monoclinic Cl<sub>2</sub>H<sub>20</sub>N<sub>4</sub>O<sub>4</sub>Si<sub>16</sub> (space group C2, monoclinic) was studied in ML-HSE06 hybrid DFT, where its predicted energy gap including spin-orbit interaction equals 3.8 eV.